Estimated by a model fitted to DFT

| crystal | space group | system | method | remark | result |
|---|---|---|---|---|---|
| diamond | - | V_C-Cu_i complex | estimated HSE06 | - | Fermi-level-dependent binding energy at mid-gap 6.04 eV |
| α-Al2O3 | - | nearest-neighbour pair of a single La atom replacing Al and Ag occupying one Al site | ML-HSE06 | - | binding energy at E_F = the conduction band's bottom 0.29 eV |
| wurtzite AlN | P63mc | Al_i-Cr_i pair | surrogate HSE06 | - | pair binding energy at total charge +2 1.2 eV |
| La2O3 | P-3m1 | vacancy-mediated Ta diffusion, hexagonal, on La's site, paired with a vacancy of La, charge -1 | ML-r2SCAN | - | activation energy for migration 2.16 eV |
| cubic Y2O3 | Ia-3 | F substituting for O with a single S atom replacing O as its nearest neighbour | ML-estimated HSE06 | shallow levels aren't counted | +1/-1 charge-state transition energy above the VBM 5 eV |
| HfO2 | Pca21 | silicon on the oxygen site paired with interstitial potassium | ML-predicted HSE06 | - | binding energy for all-neutral constituents 3.04 eV |
| bulk 2H-MoS2 | - | Sn-on-Mo substitution as a nearest neighbour of one Nb atom in place of a host Mo atom | ML-estimated HSE06 | shallow levels aren't counted | thermodynamic -2/-3 level above the valence band 1.11 eV |
| 2H-WS2 | P63/mmc | complex of Ta at a W site and Zn substituting for W | estimated HSE06 | shallow levels aren't counted | ε(-1/-2) − E_V 0.85 eV |